Estimated by a model fitted to DFT

monoclinic HfO<sub>2</sub> in P2<sub>1</sub>/c, no. 14, titanium-lithium pair (TiHf–LiHf)
functional: surrogate hybrid DFT (HSE06)
binding energy (> 0 is attractive) for Fermi level at the conduction band minimum: -0.84 eV